Surrogate-model predictions

cubic YIr₂(111)/monoclinic magnesium metavanadate (101̄) stack | surrogate r2SCAN+rVV10 (remark: this method failed a lab check: work of separation) | work per unit area to separate the interface into two free surfaces 2.1 J m-2
tin(100)/orthorhombic perovskite-type yttrium orthoaluminate (100) stack | surrogate r2SCAN+rVV10 (remark: this method failed a lab check: a work of adhesion's change between two substrates) | reversible work per unit area to separate the interface into two free surfaces 0.7 J m-2
tetragonal Ba₄As₂O(001)/cubic potassium bromide (100) stack | surrogate r2SCAN+rVV10 | work per unit area to separate the interface into two free surfaces 0.3 J m-2
P3221 SiO2(10-11) on P-6m2 GaSe(0001) | surrogate r2SCAN+rVV10 | work per unit area to separate the interface into two free surfaces 0.3 J m-2